A fitted model's guesses for real and hypothetical materials:

We ran ML-evGW0 on LiBeN in Pnma and found that its estimated band-gap energy is 5.11 eV. We ran ML-r2SCAN with hybrid band edges on amorphous Ca0.9Al0.1O1.05 on 4H-SiC (remark: a learned potential made the glass; this method failed a lab check) and found that its conduction band offset (CBO, barrier for electrons) is -0.38 eV. When a Sb atom occupying a H lattice site (Sb_H) in trigonal Zr(HPO3)2 in P-3m1, trigonal is calculated with ML-HSE06 hybrid DFT (remark: further charges may be stable), the (0/+) donor level above the valence band is 2.86 eV. We ran ML-r2SCAN+U on tetragonal NiPtO4 in P4122, tetragonal and found that its formation enthalpy is -0.68 eV per atom. We ran ML-r2SCAN meta-GGA on trigonal Zr2GeTe2 in P-3c1, trigonal and found that its G is 17.6 GPa. When Na4CdO3 in P-1 is calculated with ML-r2SCAN and r2SCAN+rVV10, the high-frequency dielectric constant is 3.22. We ran ML-r2SCAN meta-GGA on Sc2WTiN3 in Cm and found that its plasma energy ħω_p is 3.22 eV. We ran ML-HSE06 with spin–orbit coupling on GaAsSb (68.75% Sb)/Ge, strained to Zn0.875Cd0.125Se (001) (remark: this method failed a lab check) and found that its hole barrier from GaAs0.3125Sb0.6875 into Ge is 0.15 eV. When a S atom occupying a F lattice site (S_F) in orthorhombic BaMgF4 in Cmc21, orthorhombic (in the growth that favours it most) is calculated with ML-r2SCAN with HSE06 band edges (remark: further charges may be stable), the defect formation energy E^f for a mid-gap Fermi level is 2.39 eV. We ran ML-RPBE on a (001)-oriented orthorhombic ZrSiO surface in Cmcm, orthorhombic and found that its RPBE adsorption energy of N is -0.04 eV. We ran ML-r2SCAN+rVV10 on Sc(0001) on a ZnGa2O4(001) substrate (remark: this method failed a lab check) and found that its work of separation is 3.43 J/m^2. We ran ML-r2SCAN meta-GGA on trigonal ThTi2C3 in P-3m1, trigonal and found that its estimated band-gap energy is 0.00 eV. When rhombohedral Li2MnVF6 in R3, rhombohedral is calculated with ML-HSE06 hybrid DFT, the estimated band-gap energy is 3.73 eV. We ran ML-r2SCAN+rVV10 on a film of Al(110) on Ca2PI(10-14) (remark: this method failed a lab check) and found that its work of separation is 0.77 J/m^2. We ran ML-r2SCAN+rVV10 with HSE06 band edges on interstitial In (In_i) in tetragonal In2GaSb3 in I-4m2, tetragonal (remark: further charges may be stable) and found that its (0/+) donor level above the valence band is 0.36 eV. We ran ML-r2SCAN meta-GGA on tetragonal Ca3NpTa3InN10 in I4/mmm, tetragonal and found that its high-frequency dielectric constant is 9.9. We ran ML-r2SCAN meta-GGA on the Mg_S–S_Mg double antisite in trigonal Cu2Mg9S10 in P-3m1, trigonal (charge: 0) and found that its E_f (close antisite pair) is 7.69 eV. We ran ML-HSE06 hybrid DFT on tetragonal ThB5Sb2As5Ru4 in P-42m, tetragonal and found that its high-frequency dielectric constant is 17.0. We ran ML-r2SCAN+rVV10 with HSE06 band edges on NbAs(001) deposited on LaCuOS(001) (remark: this method failed a lab check) and found that its Schottky barrier Φn is 1.40 eV. When amorphous ZnO-Ga2O3-GeO2 (molar ratio 81.5:8.7:9.8) is calculated with ML-r2SCAN+rVV10 (remark: a learned potential made the glass), the formation energy relative to the pure elements is -1.66 eV per atom. We ran an ML model of a dielectric-dependent hybrid with spin–orbit coupling on SrZrO3/La0.5Y0.5ScO3, strained to AgTaO3 (001) (remark: this method failed a lab check) and found that its hole barrier from SrZrO3 into La0.5Y0.5ScO3 is -0.58 eV. We ran ML-r2SCAN+rVV10 on bilayer TaTe4Br (remark: this method failed a lab check) and found that its work of separation is 0.300 J/m^2. When K4Li2AlCoH12 in Cm is calculated with ML-HSE06 hybrid DFT, the estimated band-gap energy is 3.96 eV. We ran ML-HSE06 hybrid DFT on a N antisite on the Ti site (N_Ti) in monoclinic CaGaTiN3 in Cc, monoclinic (remark: further charges may be stable) and found that its (-/0) acceptor level above the valence band is 2.32 eV.